ML estimates for known or invented materials (not calculations).

Q: What does ML-HSE06 give for Zr2InFeO7 [Imma]?
A: The optical permittivity ε$_{opt}$ is 4.8.

Q: What does ML-HSE06+SOC give for a CdTe/Zn$_{0.375}$Mg$_{0.625}$Te heterostructure grown on GaSb(110) (remark: this method failed a lab check)?
A: The valence band offset of the first layer with respect to the second layer is 0.6 eV.

Task: estimate the ML-r2SCAN with HSE06's shift result for amorphous Si54Ta29Zn17 oxynitride with 40% N (remark: a learned potential made the glass; this method failed a lab check).
Answer: estimated band gap energy by the Tauc method 3.7 eV

Task: estimate the ML-r2SCAN result for Ta$_{4}$Mn$_{6}$Fe$_{3}$Ni$_{12}$Ru$_{5}$ [No. 189].
Answer: estimated energy gap 0.0 eV

Q: What does ML-r2SCAN+rVV10 give for amorphous Ge36As11Te53 (remark: a learned potential made the glass)?
A: The mass per unit volume is 5.4 g/cc.

Task: estimate the ML-r2SCAN result for a (10$\bar{1}$) slab of SbB$_{7}$O$_{12}$ [No. 2] (from the bulk band edges).
Answer: E$_{vac}$ − E$_{VBM}$ 7.5 eV

Task: estimate the ML model of the study of adsorption in HSE06 (starting from r2SCAN+rVV10's structures) result for a (100) slab of PtGeS [No. 198].
Answer: E$_{ads}$(H) from HSE06 -0.4 eV

Q: What does ML-HSE06+SOC give for an In$_{0.75}$Ga$_{0.25}$As/AlAs$_{0.8125}$Sb$_{0.1875}$ heterostructure grown on AlSb(001) (remark: this method failed a lab check)?
A: The valence band offset of the first layer with respect to the second layer is 0.1 eV.

Task: estimate the ML-r2SCAN+rVV10 result for the α-In$_{2}$Se$_{3}$ monolayer (octahedral In down)/Cu(110) interface.
Answer: unrelaxed work of separation W$_{sep}$ 1.4 J/m2

Task: estimate the ML-r2SCAN+rVV10 result for amorphous Ta82Sn18 oxide (remark: a learned potential made the glass).
Answer: formation energy E$_{f}$ -2.8 eV/atom

Task: estimate the ML-HSE06 result for ThHfN2Te [Pmmm].
Answer: optical permittivity ε$_{opt}$ 8

Task: estimate the ML-r2SCAN+rVV10 with HSE06 band edges result for a Te monovacancy in yttrium indium telluride (YInTe$_{2}$) [No. 12] (remark: further charges may be stable).
Answer: E(−1/0) - E$_{VBM}$ 0.5 eV

Task: estimate the ML-r2SCAN result for crystalline ReN on amorphous HfSiO4 with 7 O/nm² between them (remark: a learned potential made the glass).
Answer: unrelaxed work of separation 1.9 J/m2

Q: What does ML-r2SCAN give for a (011) slab of barium tin oxide (BaSn$_{2}$O$_{4}$) [No. 74]?
A: The E$_{vac}$ − E$_{VBM}$ is 3.4 eV.

Task: estimate the ML-r2SCAN result for CaAu$_{5}$ on top of AlGaN$_{2}$(10$\bar{1}$0).
Answer: interface energy per unit area 0.8 J/m2

Q: What does ML-DD-RSH-CAM give for Ti at the Zn position in cadmium zinc telluride (Cd$_{2}$ZnTe$_{3}$) [No. 9] (remark: further charges may be stable)?
A: The E(−1/0) - E$_{VBM}$ is 2.3 eV.